LaSrB4C2 (R-3m) | ML-r2SCAN | heat of formation -0.39 eV per atom
Cs6SeCl4 (R-3c) | ML-r²SCAN+rVV10 | heat of formation -2.00 eV per atom
Gd2Hf9H10Se6 (I41/acd) | ML-r2SCAN | heat of formation -0.97 eV per atom
RbAl4CN3 (Pccn) | ML-r2SCAN | heat of formation -0.95 eV per atom
GaSn3C3N (P21) | ML-r²SCANh | heat of formation 0.15 eV per atom
Ba6Fe4TeSeO18 (Cm) | ML-r²SCAN+U | heat of formation -2.20 eV per atom
NaAuF4 (I4/mcm) | ML-r2SCAN | heat of formation -1.93 eV per atom
CaInF3 (R3m) | ML-r2SCAN | heat of formation -3.18 eV per atom
C18H20Cl6Ag2O2Pt (P-1) | ML-r²SCAN+rVV10 | heat of formation -0.23 eV per atom
CoNi3Be5 (P3m1) | ML-r2SCAN | heat of formation -0.35 eV per atom
RbAgGa2O4 (P-3m1) | ML-r2SCAN | heat of formation -1.62 eV per atom
Rb2SCl4 (I4/mmm) | ML-r²SCAN+rVV10 | heat of formation -1.48 eV per atom